Estimates for ideal, clean interfaces

Within ML-r²SCAN+rVV10, P-1 CaGe2O5(010) on P63mc CdS(10-10) is found to have a separation work of 0.75 J/m².